Estimated by a model fitted to DFT

{"compound": "zinc-blende GaSb", "space_group": "F-43m", "system": "La-on-Ga substitution immediately neighbouring P substituting for Sb", "method": "ML-predicted HSE06", "binding energy, neutral complex from neutral partners [eV]": 0.41}
{"compound": "cubic ZnS", "system": "Mo on Zn's site next to Sn on Zn's site", "method": "ML-HSE06", "binding energy, neutral complex from neutral partners [eV]": 0.42}
{"compound": "4H-SiC", "system": "P on Si's site next to Re on C's site", "method": "estimated HSE06", "neutral binding energy [eV]": 1.72}
{"compound": "sinoite (Si2N2O)", "system": "P substituting for Si as a nearest neighbour of Ag substituting for Si", "method": "ML-predicted HSE06", "fixed-charge binding energy (q = 0) [eV]": 1.35}